Machine-learning estimates for possibly hypothetical materials (not calculations).

When O_F in TaBaF7 [Pa-3] (in the growth that favours it most) is calculated with ML-r2SCAN with HSE06 band edges (remark: further charges may be stable), the formation energy with Fermi level in mid gap is 1.63 eV.

When Mg_In in In2BaSe4 [Fddd] (in the growth that favours it most) is calculated with ML-r2SCAN+rVV10 with HSE06 band edges (remark: further charges may be stable), the formation energy with Fermi level in mid gap is 0.29 eV.

When B_Nb in NbB5O10 [P21/c] (in the growth that favours it most) is calculated with ML-r2SCAN with HSE06 band edges (remark: further charges may be stable), the formation energy with Fermi level in mid gap is 2.97 eV.

We ran an ML model of the study of a defect (r2SCAN+rVV10, against HSE06's band edges) on Ni_In in AlIn7Sb8 [F-43m] (remark: further charges may be stable) and found that its defect's formation energy in mid-gap, under the growth that favours it is 1.83 eV.

We ran ML-r2SCAN with HSE06 band edges on Ni_In in GaInP2 [I-42d] (in the growth that favours it most) (remark: further charges may be stable) and found that its formation energy with Fermi level in mid gap is 1.55 eV.

When Cr on Nb's site in KNbO3 [P4mm] (in the growth that favours it most) is calculated with ML-r2SCAN with HSE06 band edges (remark: further charges may be stable), the formation energy with Fermi level in mid gap is 0.22 eV.

We ran ML-r2SCAN+rVV10 with HSE06 band edges on Sr_Y in YAs [F-43m] (in the growth that favours it most) (remark: further charges may be stable) and found that its formation energy with Fermi level in mid gap is 1.05 eV.

When Ge_Ti in GaAuTi [F-43m] (in the growth that favours it most) is calculated with ML-r2SCAN with HSE06 band edges (remark: further charges may be stable), the formation energy with Fermi level in mid gap is 1.36 eV.

When W on Nb's site in Mg2NbN3 [Cmc21] is calculated with an ML model of the study of a defect (r2SCAN, against HSE06's band edges) (remark: further charges may be stable), the defect's formation energy in mid-gap, under the growth that favours it is -0.22 eV.

We ran ML-r2SCAN with HSE06 band edges on Al_Si in SnPt2Ti2Si [Pm] (in the growth that favours it most) (remark: further charges may be stable) and found that its formation energy with Fermi level in mid gap is -0.31 eV.

We ran an ML model of the study of a defect (r2SCAN, against HSE06's band edges) on Ge_Si in SiS2 [I-42d] (remark: further charges may be stable) and found that its defect's formation energy in mid-gap, under the growth that favours it is 0.11 eV.

We ran an ML model of the study of a defect (r2SCAN+rVV10, against HSE06's band edges) on C_i in CdHg2Te3 [Cc] (remark: further charges may be stable) and found that its defect's formation energy in mid-gap, under the growth that favours it is 4.42 eV.

When Sb_S in YCsS2 [R-3m] is calculated with an ML model of the study of a defect (r2SCAN+rVV10, against HSE06's band edges) (remark: further charges may be stable), the defect's formation energy in mid-gap, under the growth that favours it is 1.69 eV.

When P_S in Ga2S3 [Cc] (in the growth that favours it most) is calculated with ML-r2SCAN with HSE06 band edges (remark: further charges may be stable), the formation energy with Fermi level in mid gap is 0.73 eV.

When Sn_As in MgAs4 [P41212] (in the growth that favours it most) is calculated with ML-r2SCAN with HSE06 band edges (remark: further charges may be stable), the formation energy with Fermi level in mid gap is 0.68 eV.

When P_As in icosahedral boron arsenide (B6As) (in the growth that favours it most) is calculated with ML-r2SCAN with HSE06 band edges (remark: further charges may be stable), the formation energy with Fermi level in mid gap is 0.01 eV.

When Na on Ba's site in Ba4Sn3O10 [I4/mmm] (in the growth that favours it most) is calculated with ML-r2SCAN with HSE06 band edges (remark: further charges may be stable), the formation energy with Fermi level in mid gap is 1.15 eV.

We ran ML-r2SCAN with HSE06 band edges on Sn_In in NbInRa2O6 [Fm-3m] (in the growth that favours it most) (remark: further charges may be stable) and found that its formation energy with Fermi level in mid gap is -0.75 eV.

We ran ML-r2SCAN+rVV10 with HSE06 band edges on Se_Br in Nb4CsBr11 [Pmma] (in the growth that favours it most) (remark: further charges may be stable) and found that its formation energy with Fermi level in mid gap is 0.33 eV.

When Pb_Tl in TaInTl2S5 [I4/mmm] (in the growth that favours it most) is calculated with ML-r2SCAN+rVV10 with HSE06 band edges (remark: further charges may be stable), the formation energy with Fermi level in mid gap is -0.07 eV.

When H_i in GaP [F-43m] is calculated with an ML model of the study of a defect (r2SCAN, against HSE06's band edges) (remark: further charges may be stable), the defect's formation energy in mid-gap, under the growth that favours it is 2.34 eV.

When H_i in SnS2 [P63mc] (in the growth that favours it most) is calculated with ML-r2SCAN+rVV10 with HSE06 band edges (remark: further charges may be stable), the formation energy with Fermi level in mid gap is 0.49 eV.

We ran ML-r2SCAN with HSE06 band edges on N_O in HfSiO4 [I41/a] (in the growth that favours it most) (remark: further charges may be stable) and found that its formation energy with Fermi level in mid gap is 1.43 eV.

When N_S in IrS2 [Pnma] (in the growth that favours it most) is calculated with ML-r2SCAN with HSE06 band edges (remark: further charges may be stable), the formation energy with Fermi level in mid gap is 2.90 eV.